Surrogate-model predictions

## film of Pm-3m Cu3Au(111) on Pm-3m YMg(110)
ML-r2SCAN+rVV10 results
interface separation energy: 2.8 J/m^2

## Im-3m W(110) on Pnnm FeAs2(001)
ML-r2SCAN+rVV10 results
remark: this method failed a lab check: work of separation
interface separation energy: 3.7 J/m^2

## film of I-42d CuGaSe2(110) on Fm-3m K2Se(110)
ML-r2SCAN+rVV10 results
interface separation energy: 0.7 J/m^2

## Fd-3m SrPd2(111) on Im-3m Ta(100)
ML-r2SCAN+rVV10 results
interface separation energy: 2.8 J/m^2

## film of P4/mcc NbTe4(111) on I4/mcm TiSb2(112)
ML-r2SCAN+rVV10 results
interface separation energy: 1.1 J/m^2

## film of P6/mmm ThIr5(10-10) on I4/mmm Li2CN2(101)
ML-r2SCAN+rVV10 results
remark: this method failed a lab check: work of separation
interface separation energy: 0.9 J/m^2

## film of Im-3m Li(110) on C2/m CoGe(001)
ML-r2SCAN+rVV10 results
interface separation energy: 2.4 J/m^2

## P63/m Nb3S4(10-10) on I4/mmm TiH2(101)
ML-r2SCAN+rVV10 results
interface separation energy: 1.4 J/m^2

## film of R-3m Sb(0001) on Immm Nb3B4(001)
ML-r2SCAN+rVV10 results
interface separation energy: 2.4 J/m^2

## film of Im-3m W(110) on P63/mmc MoSe2(0001)
ML-r2SCAN+rVV10 results
remark: this method failed a lab check: work of separation
interface separation energy: 1.2 J/m^2

## film of Fm-3m KH(100) on I4/mmm Sr2ZnN2(001)
ML-r2SCAN+rVV10 results
interface separation energy: 0.8 J/m^2

## film of P63/mmc Cd(0001) on I4/mmm TiAl3(112)
ML-r2SCAN+rVV10 results
interface separation energy: 1.7 J/m^2